Predictions of a model fitted to DFT for possibly hypothetical materials (not first-principles results)

[ML-r2SCAN+rVV10 with HSE06 band edges] P63/m Sr3GaN3(0001) on P63mc CdBr2(0001) [4H polytype], fit 2: valence offset (film less substrate) = 3.35 eV
[ML-DFT (r2SCAN)] Ni (I-43m, no. 217), dilute Au solute: heat of solution from its element = 0.79 eV